Surrogate-model predictions for possibly hypothetical materials (not simulated directly)

crystal & symmetry & theory & mean energy of the longitudinal polar phonons [meV] \\
\hline
triclinic C$_{4}$H$_{22}$Cl$_{3}$O$_{10}$Pr & P$\bar{1}$ & ML-r²SCAN & 49.7 \\